# A fitted model's guesses for real and hypothetical materials (not first-principles results)

1. tetragonal SrBi2O4(1 0 1) surface [#88], from the bulk band edges: ML-r²SCAN ionization energy 4.81 eV
2. cubic Pr12Ni6Ga [#204]: ML-r²SCAN shear modulus 16.5 GPa